Approximate values: calculated results with some random noise added.

For the In_Zn-S_O associate in wurtzite zinc(II) oxide, the approximate r2SCAN meta-GGA binding energy (positive if they attract) (In_Zn(+1) + S_O(0) → In_Zn–S_O(+1)) is about -0.2 eV.
Based on approximate PBE0, the binding energy (positive if they attract) (Al_In(0) + Mo_In(+3) → Al_In–Mo_In(+3)) for Al on In's site next to Mo on In's site in bixbyite In2O3 (Ia-3) is estimated at about 0.12 eV.
The predicted binding energy (positive if they attract) (C_As(-1) + v_Ga(-2) → C_As–v_Ga(-3)) for the C_As-Vac_Ga associate in zinc-blende gallium(III) arsenide (remark: C_As–v_Ga can rearrange into a lower defect; v_Ga can rearrange into a lower defect), using approximate HSE06 hybrid DFT, is about -0.52 eV.
When the Ga_Al-O_i associate in α-aluminium oxide is treated with approximate PBE0, the binding energy (positive if they attract) (Ga_Al(0) + O_i(-2) → Ga_Al–O_i(-2)) is about -0.04 eV.
The table lists the approximate HSE06 hybrid DFT binding energy (positive if they attract) (Fermi level at the conduction band's bottom) for In on Zn's site next to N on Se's site in zinc-blende ZnSe (F-43m) as 0.32 eV.
Approximate HSE06 hybrid DFT puts the binding energy (positive if they attract) (N_B(0) + O_N(0) → N_B–O_N(0)) for N on B's site next to O on N's site in h-BN (P63/mmc) at 3.57 eV.
The binding energy (positive if they attract) (Fermi level at the valence band's top) obtained with approximate HSE06 hybrid DFT for N on As's site next to Se on As's site in zinc-blende GaAs (F-43m) is about 0.18 eV.
Question: For the Hf_Al-Mg_Al associate in α-aluminium oxide (R-3c), what is the binding energy (positive if they attract) (Hf_Al(-1) + Mg_Al(-1) → Hf_Al–Mg_Al(-2)) in approximate r2SCAN meta-GGA? Answer: about -0.05 eV.
For a pair made of a vanadium dopant on a Si site and a vacant Si site in 4H-silicon carbide (remark: vanadium_Si–v_Si(+1) can rearrange into a lower defect; vanadium_Si–v_Si can rearrange into a lower defect; v_Si can rearrange into a lower defect), the approximate HSE06 hybrid DFT binding energy (positive if they attract) (Fermi level at the valence band's top) is 0.15 eV.
The approximate r2SCAN meta-GGA binding energy (positive if they attract) (Al_Zr(-1) + W_Hf(-3) → Al_Zr–W_Hf(-4)) for the Al_Zr-W_Hf associate in monoclinic HZO (HfZrO4) (Pc, compositionally ordered alloy) (remark: some electrons of Al_Zr–W_Hf(-4) may be the host's own; some electrons of W_Hf(-3) may be the host's own) is -0.3 eV.
